Calculated results with some random noise added

Task: estimate the approximate HSE06 result for Cl migration by the interstitial mechanism in Si [Fd-3m] (diamond-cubic, charge +1) (remark: The program warned of excitonic_instability at the lowest form or on the highest hop, so an electronic state may not be the lowest; At the highest saddle the closed shell isn't the lowest electronic state).
Answer: Em (3D) 2.64 eV

Q: What does approximate HSE06 give for the Sn_Zn-Ag_Zn complex in wurtzite zinc oxide?
A: The transition level ε(2+/+) measured from the VBM is 0.7 eV.

Q: What does approximate HSE06 give for the Vac_O-N_O complex in sinoite (disilicon dinitride oxide) (remark: at or just beyond a band edge in HSE06)?
A: The transition level ε(2−/3−) measured from the VBM is 5.96 eV.

Q: What does approximate HSE06 give for the F_i defect in m-zirconia (remark: the host may rearrange around F_i(0); F_i can rearrange into a lower defect)?
A: The transition level ε(0/−) measured from the VBM is 1 eV.

Q: What does approximate HSE06 give for Al on Hf's site next to Lu on Hf's site in monoclinic HfO2 [P21/c] (remark: the host may rearrange around Al_Hf–Lu_Hf(+1); a lower state of Al_Hf–Lu_Hf(+1) may be missing; the host may rearrange around Al_Hf(+1))?
A: The binding energy Eb (Al_Hf[+] + Lu_Hf[0] → (Al_Hf–Lu_Hf)[+], positive = bound) is 1.7 eV.

Q: What does approximate HSE06 give for the In_Ga-As_Ga complex in zinc-blende gallium arsenide?
A: The binding energy Eb (neutral pair from neutral constituents, positive = bound) is -0.3 eV.

Q: What does approximate HSE06 give for N on Se's site next to a vacancy of W in 2H-WSe2 [P63/mmc]?
A: The transition level ε(−/2−) measured from the VBM is 1.46 eV.

Q: What does approximate HSE06 give for the Vac_O-Y_La complex in A-lanthanum oxide?
A: The binding energy Eb (Y_La[0] + Vac_O[+] → (Y_La–Vac_O)[+], positive = bound) is 0.26 eV.

Task: estimate the approximate HSE06 result for the Ti_Al-O_N complex in wurtzite aluminum nitride (remark: at or just beyond a band edge in HSE06).
Answer: transition level ε(−/2−) measured from the VBM 4.99 eV

Q: What does approximate HSE06 give for the H_i-Si_In complex in bixbyite indium oxide?
A: The binding energy Eb (Si_In[+] + H_i[+] → (Si_In–H_i)[2+], positive = bound) is 0.33 eV.

Task: estimate the approximate HSE06 result for the N_B-C_B complex in hexagonal boron nitride.
Answer: transition level ε(0/−) measured from the VBM 4.18 eV

Q: What does approximate HSE06 give for the Vac_O-Ca_Y complex in cubic yttrium oxide [Ia-3, no. 206]?
A: The binding energy Eb (Fermi energy at the conduction band edge, positive = bound) is -0.25 eV.

Q: What does approximate HSE06 give for the Vac_Si-Vac_C complex in 4H-silicon carbide (remark: v_Si(-4) may not be converged; v_Si can rearrange into a lower defect)?
A: The binding energy Eb (Fermi energy at the conduction band edge, positive = bound) is 2.4 eV.

Q: What does approximate r²SCAN give for He migration by the interstitial mechanism in GeO2 [P3121] (α-quartz, charge 0)?
A: The migration barrier along [0 0 1] is 0.1 eV.

Task: estimate the approximate HSE06 result for the F_i-F_i complex in zinc-blende SiGe (alloy in an ordered configuration) (remark: F_i–F_i(0) can rearrange into a lower defect; F_i can rearrange into a lower defect).
Answer: binding energy Eb (Fermi energy at mid-gap, positive = bound) 0.89 eV

Task: estimate the approximate HSE06 result for the Ti_Al-La_Al complex in α-alumina.
Answer: binding energy Eb (La_Al[0] + Ti_Al[−] → (La_Al–Ti_Al)[−], positive = bound) 0.33 eV